Q: What does ML-r2SCAN+rVV10 with HSE06 band edges give for Amm2 KNbO$_3$ (010)/Pnma GeS (100)?
A: The valence offset (film less substrate) is -2.99 eV.